Predictions of a model fitted to DFT

ML-r²SCAN run on LuYP2O8 (space group #119) finished: formation energy = -3.27 eV/atom
ML-r²SCAN run on AgLa3SiSe7 (space group #1) finished: formation energy = -1.65 eV/atom